Rough figures, taken from calculations and perturbed at random

approximate HSE06 predicts that a nearest-neighbor pair of gallium in place of one silicon atom and boron at a silicon site in 4H-SiC has a thermodynamic charge transition level (0/-1) from the valence band of 0.33 eV.